Machine-learning estimates, not calculations

Calculations on a cubic LiGa(110)/cubic SrMg(110) stack with ML-predicted r2SCAN+rVV10 yield a work of separation of 1.4 J/m².
Calculations on a tetragonal Gd2BiO2(101)/rhombohedral Ga2O3(01-12) stack with ML-predicted r2SCAN+rVV10 (remark: this method failed a lab check: work of separation) yield a work of separation of 1.81 J/m².
With ML-predicted r2SCAN+rVV10, we obtain for P63/mmc CrSb(10-10) on Fm-3m ThP(100) a work of separation of 1.05 J/m².
With ML-predicted r2SCAN+rVV10, we obtain for Ba(110) on top of TiAl-ended Ti3AlN(001) (remark: this method has passed no lab check, and failed one on pairs that react) a work of separation of 1.43 J/m².
With ML-predicted r2SCAN+rVV10, we obtain for a cubic TbMg(100)/cubic ThRh3(110) stack a work of separation of 4.03 J/m².
With ML-predicted r2SCAN+rVV10, we obtain for P4/mmm FePt(101) on P63/mmc PtSn(10-10) a work of separation of 2.2 J/m².
With ML-predicted r2SCAN+rVV10, we obtain for Pm-3m TiIr3(111) on Pbcn Mo2C(010) a work of separation of 5.17 J/m².
With ML-predicted r2SCAN+rVV10, we obtain for an orthorhombic ZrGe2(010)/orthorhombic BaI2(100) stack (remark: this method failed a lab check: work of separation) a work of separation of 0.45 J/m².
With ML-predicted r2SCAN+rVV10, we obtain for an orthorhombic Ir2Si(001)/hexagonal Be(10-11) stack a work of separation of 4.06 J/m².
With ML-predicted r2SCAN+rVV10, we obtain for a rhombohedral As(0001)/cubic Ir(110) stack a work of separation of 2.77 J/m².
With ML-predicted r2SCAN+rVV10, we obtain for P42/mnm TiO2(100) on R-3m KLaO2(0001) a work of separation of 0.39 J/m².
With ML-predicted r2SCAN+rVV10, we obtain for P4/mbm Hf3Si2(110) on I4/mmm HfH2(112) a work of separation of 2.95 J/m².
With ML-predicted r2SCAN+rVV10, we obtain for a cubic RhSi(110)/cubic Mg2Sn(110) stack (remark: this method failed a lab check: work of separation) a work of separation of 1.9 J/m².
With ML-predicted r2SCAN+rVV10, we obtain for P-3m1 BaMg2As2(10-11) on F-43m CdSe(100) a work of separation of 0.74 J/m².
Calculations on a hexagonal ScTe(10-10)/cubic Ir(111) stack with ML-predicted r2SCAN+rVV10 yield a work of separation of 2.11 J/m².
Calculations on a rhombohedral SrSn2As2(0001)/rhombohedral YOF(0001) stack with ML-predicted r2SCAN+rVV10 (remark: this method failed a lab check: work of separation) yield a work of separation of 0.24 J/m².
With ML-predicted r2SCAN+rVV10, we obtain for a tetragonal FePt(101)/hexagonal TaB2(0001) stack a work of separation of 5.02 J/m².
Calculations on a tetragonal Ta2Ni(211)/cubic Au(111) stack with ML-predicted r2SCAN+rVV10 yield a work of separation of 4.21 J/m².
With ML-predicted r2SCAN+rVV10, we obtain for a cubic Cu(110)/cubic TiPtGe(110) stack (remark: this method failed a lab check: work of separation) a work of separation of 3.36 J/m².
With ML-predicted r2SCAN+rVV10, we obtain for a hexagonal CdBr2(0001)/hexagonal InGaO3(10-10) stack a work of separation of 0.25 J/m².
With ML-predicted r2SCAN+rVV10, we obtain for a rhombohedral CaSnF6(01-12)/tetragonal InGaAs2(100) [zincblende (110)] stack a work of separation of 0.52 J/m².
Calculations on a cubic Ti3AlN(100)/hexagonal Ru(10-10) stack with ML-predicted r2SCAN+rVV10 yield a work of separation of 4.73 J/m².
Calculations on F-43m GaP(110) on P4/nmm NdOCl(001) with ML-predicted r2SCAN+rVV10 yield a work of separation of 0.27 J/m².
Calculations on a cubic RbGeI3(100)/tetragonal CaO2(001) stack with ML-predicted r2SCAN+rVV10 yield a work of separation of 0.23 J/m².
With ML-predicted r2SCAN+rVV10, we obtain for an orthorhombic Ru5Si3(010)/tetragonal BaNb4O6(001) stack a work of separation of 1.82 J/m².
With ML-predicted r2SCAN+rVV10, we obtain for an orthorhombic NiSi(111)/orthorhombic Ga(001) stack a work of separation of 2.48 J/m².
Calculations on a cubic NbRh3(110)/orthorhombic AlInN2(100) [wurtzite (11-20)] stack with ML-predicted r2SCAN+rVV10 (remark: this method failed a lab check: work of separation) yield a work of separation of 3.22 J/m².
Calculations on a cubic CoSi2(110)/tetragonal Hf3Te2(001) stack with ML-predicted r2SCAN+rVV10 yield a work of separation of 0.78 J/m².
Calculations on Pnma PtGe(011) on R-3 SbI3(10-11) with ML-predicted r2SCAN+rVV10 (remark: this method failed a lab check: work of separation) yield a work of separation of 0.51 J/m².
Calculations on I4/mmm PbF4(001) on Pnma SrHfO3(101) with ML-predicted r2SCAN+rVV10 yield a work of separation of 1.45 J/m².
With ML-predicted r2SCAN+rVV10, we obtain for Zn(0001) on top of ReB2(11−20) (remark: this method has passed no lab check, and failed one on pairs that react) a work of separation of 2.83 J/m².
Calculations on a tetragonal Co2B(101)/cubic Mg2Sn(110) stack with ML-predicted r2SCAN+rVV10 (remark: this method failed a lab check: work of separation) yield a work of separation of 2.47 J/m².